These calculated values have been blurred a little, so none is exact

Compound, Case, Method, Association energy for Mg_Hf(-2) + H_i(+1) → Mg_Hf–H_i(-1) [eV]
monoclinic HfO2, Mg on Hf's site next to interstitial H, approximate HSE06, 1.31